Machine-learning estimates, not calculations

| Formula | Case | Functional | Remark | Result |
|---|---|---|---|---|
| monoclinic HfO2 | one W atom in place of a host Hf atom next to the P_O substitutional defect | ML-predicted HSE06 | shallow levels aren't counted | location of ε(+1/0) above the valence band edge 3.37 eV |
| α-Al2O3 | complex of S at a site normally held by O and the C-on-Al substitution at nearest-neighbour separation | surrogate HSE06 | shallow levels aren't counted | +1/0 thermodynamic level (from VBM) 4.87 eV |
| ZrO2 | 0 state of mobile interstitial Ag, monoclinic | ML-HSE06 | - | migration barrier 1.96 eV |
| 4H-SiC | first-neighbour pair formed by F on the C sublattice and the Cr interstitial | ML-predicted HSE06 | shallow levels aren't counted | +3/+2 thermodynamic level (from VBM) 0.44 eV |